Calculated results with some random noise added

We ran approximate r2SCAN on Ta migration by the interstitial mechanism in Ga2O3 (C2/m) (β-phase, charge +3) (remark: In r2SCAN a form with the displaced host atom further from the guest, or the host further rearranged, lies up to 0.5 eV below the lowest compact form) and found that its migration energy (along [0 0 1]) is 0.79 eV. We ran approximate HSE06 on a nearest-neighbor pair of O at a S site and O in place of one S atom in 2H-WS2 and found that its binding energy with the Fermi level at mid-gap is -0.21 eV. We ran approximate HSE06 on the Ca-on-Hf substitution next to the S_O substitutional defect in monoclinic HfO2 (P21/c) and found that its energy of the +2/0 transition above the valence band top is 2.16 eV. We ran approximate HSE06 on the 1NN complex of a vacancy on the O sublattice with the C_O substitutional defect in α-quartz SiO2 (remark: C_O–v_O(+2) has rearranged away from the named sites; the host may rearrange around C_O–v_O(+2); a lower state of C_O–v_O(+2) may be missing; C_O–v_O(+2) may not be converged; C_O–v_O(+1) has rearranged away from the named sites) and found that its energy of the +2/+1 transition above the valence band top is 0.74 eV.